To the reader: each result here is what a machine-learned model estimates the named functional would give, not a calculation or measurement. Some random noise has been added.

For the interfacial dopant segregation energy of the Sr5Ge3/SiGe(001) interface with Au at an interstitial site (remark: an idealized interface), estimated r2SCAN yields -3.33 eV.
For the impurity-modified work of separation for the interface between Tl(0001) and Ti-ended 211 MAX-type Ti2AlC(0001) containing Al at a dose of 1.1e15 cm^-2 (remark: not checked against measurements), the estimated r2SCAN value is 1.21 J/m2.
Estimated r2SCAN+rVV10 work of separation (relaxed, with the impurity staying on whichever surface gives the lower energy) for Pt(111) on rutile-type GeO2(101) with P at a dose of 2.2e14 cm^-2 trapped beneath the film (remark: this method failed a lab check: a work of adhesion's change between two substrates): 0.94 J/m².
The entry for an overlayer of In(101) on zircon-type ScPO4(100) with 5.3e14 atoms/cm² of Cl at the buried interface (remark: this method failed a lab check: a work of adhesion's change between two substrates) records the estimated r2SCAN+rVV10 work of adhesion (energy per area to part the interface into relaxed surfaces, leaving the impurity where the energy is lower) as about 0.76 J/m2.
If estimated HSE06 is used for the nearest-neighbour configuration of an interstitial vanadium atom and Ba occupying one Ge site in Ge (Fd-3m), the resulting association energy (energy released on pairing, with all species neutral) is 2.34 eV.
With estimated HSE06, the pair dissociation energy (energy needed to split the neutral pair into isolated neutral defects) for the nearest-neighbour configuration of Bi on the Hf sublattice and a single Mn atom replacing Zr in Hf0.5Zr0.5O2 in hafnia's polar orthorhombic form, with Hf and Zr in alternate (001) planes is about 4.8 eV.
This section concerns the W-on-La substitution in the first coordination shell of the V_La defect in rhombohedral LaAlO3, whose defect binding energy (pair and separate parts all uncharged, positive means bound) in estimated HSE06 is 2.4 eV.
The interstitial binding energy (relative to the existing neutral cluster and a distant neutral interstitial, positive if bound) for the defect in silicon made by adding an extra Nb atom between lattice sites to the dopant-decorated vacancy BiV, according to estimated HSE06, is 2.6 eV.
According to estimated r2SCAN+rVV10, the work of separation (relaxed separated slabs minus the joined interface, per unit area, with the impurity on its preferred side) for the Fe(110)-on-HfC(001) (rock salt structure) interface carrying Si at an areal density of 5.3 nm^-2 (remark: this method has passed no lab check, and failed one on pairs that react) equals about 2.74 J/m2.
